Neural-network predictions for known or invented materials (not first-principles results)

| compound | symmetry | functional | result |
|---|---|---|---|
| RhIn2Mn3TaZr2 | Cmmm | ML-r²SCAN | minimum unscreened ħω_p over polarizations 1.77 eV |
| MnEr2BaO5 | Pnma | ML-r2SCAN+U shifted to the HSE06 gap | optical anisotropy Δn (589 nm) 0.028 |